Surrogate-model predictions

ferroelectric orthorhombic HfO2, scandium at a hafnium site paired with tungsten substituting for hafnium / ML-estimated HSE06 (remark: shallow levels aren't counted) / 0/-1 ionization level above the VBM 3.67 eV